# Machine-learning estimates for known or invented materials (not calculations)

When LiCr₂B₆ (0001) (space group P6/mmm) is calculated with ML-RPBE, the E_ads(H) from RPBE is -0.6 eV. When the (010) surface of CuNbSe2 (space group Pnnm) is calculated with ML-r2SCAN+rVV10, the work function is 4.8 eV. When a Vac_Br center in Fr₂LaAgBr₆ (space group Fm3̄m) is calculated with ML-DFT-HSE06 (remark: further charges may be stable), the ε(−/0) − Ev is 3.6 eV. When amorphous Ag2Ga64S34 is calculated with ML-r2SCAN+rVV10 (remark: a learned potential made the glass), the formation energy E_f is -0.3 eV per atom. When RbBiIr₄Pb₂O₁₂ (space group P6₃) is calculated with ML-DFT-r2SCAN, the r2SCAN electronic dielectric constant is 8. When the La₀.₆Mg₀.₄O₀.₇₉N₀.₃₄/GaN heterojunction is calculated with ML-r2SCAN with hybrid band edges (remark: a learned potential made the glass; this method failed a lab check), the conduction-edge offset (barrier for electrons) is 0.6 eV. We ran ML-DFT-r2SCAN on Ba₃Rh₂O₉ (space group R3̄c) (remark: without LO-TO splitting) and found that its highest-frequency Γ mode without LO–TO splitting is 712 cm⁻¹. When BaAg₂SnO₃S (space group P1) is calculated with ML-r2SCAN+rVV10, the estimated bandgap energy is 0.6 eV.